Machine-learning estimates for known or invented materials

## Mn solute in hcp Co at 900 K
ML-r²SCAN results
free energy change per solute atom on segregation from the bulk to grain boundaries: -0.2 eV